Estimated by a model fitted to DFT

| formula | method | work of separation [J/m2] |
|---|---|---|
| Pm-3n Nb3Pt(100) on Cmcm LaRh(010) | estimated r²SCAN+rVV10 | 2.82 |